Machine-learning estimates, not calculations

With estimated r²SCAN+rVV10, we obtain for Pm-3m BaZrO3(110) on P213 FeSi(110) a W_sep of 1.89 J m⁻².
Calculations on P(010)/CaMg₂As₂(0001) with estimated r²SCAN+rVV10 yield a W_sep of 0.59 J m⁻².